Estimates for ideal, clean interfaces

At the surrogate r2SCAN+rVV10 level, I4/mmm In(001) on Pbam Ti9Se2(010) shows a work of separation (WoS) of 1.91 J/m².

At the surrogate r2SCAN+rVV10 level, a CoAl(110) coating on Li3PO4(110) (remark: this method failed a lab check: a work of adhesion's change between two substrates) shows an interfacial cleavage energy of 0.52 J/m².

At the surrogate r2SCAN+rVV10 level, rhombohedral Zr3O(11-23)/orthorhombic Ba3P4(100) (remark: this method failed a lab check: work of separation) shows a work of separation (WoS) of 2.46 J/m².

At the surrogate r2SCAN+rVV10 level, tetragonal CuGaS2(103)/cubic Si(110) shows a work of separation (WoS) of 1.96 J/m².

According to surrogate r2SCAN+rVV10, cubic BaSnO3(110)/orthorhombic Pb3O4(100) has a work of separation (WoS) of 1.28 J/m².

At the surrogate r2SCAN+rVV10 level, a Pt(111) coating on corundum-type Ga2O3(11−20) (remark: this method failed a lab check: a work of adhesion's change between two substrates) shows an interfacial cleavage energy of 1.59 J/m².

According to surrogate r2SCAN+rVV10, fcc Al(100)/tetragonal NbP(101) has a work of separation (WoS) of 2.65 J/m².

At the surrogate r2SCAN+rVV10 level, C15 ZrW2(111)/rhombohedral NaRhO2(0001) (remark: this method failed a lab check: work of separation) shows a work of separation (WoS) of 1.96 J/m².